Estimated by a model fitted to DFT

Co(0001) in contact with V-ended VB<sub>2</sub>(0001) (aluminium diboride structure) by surrogate r²SCAN+rVV10 (remark: this method has passed no lab check, and failed one on pairs that react) → separation work 5.35 J/m²
Rh(111) on MoSi-ended Mo3Si(001) (A15 structure) by surrogate r²SCAN+rVV10 (remark: this method has passed no lab check, and failed one on pairs that react) → separation work 4.86 J/m²
cubic SrTl(100)/monoclinic Hf<sub>2</sub>Te(100) junction by surrogate r²SCAN+rVV10 → ideal work of separation (W<sub>sep</sub>) 1.34 J/m²
Ce(111) on AlF3(11−20) (rhombohedral trifluoride structure) by surrogate r²SCAN+rVV10 (remark: this method failed a lab check: a work of adhesion's change between two substrates) → separation work 0.93 J/m²